# ML estimates for possibly hypothetical materials

We ran ML-r2SCAN on Ti₄H₅ (P4̄2m, No. 111) and found that its predicted electronic band gap is 0.00 eV.
When Ba₄Ho₂O₄(O₂)₃ (C2/m, No. 12) is calculated with ML-r2SCAN (remark: 4f levels left out), the predicted electronic band gap is 2.74 eV.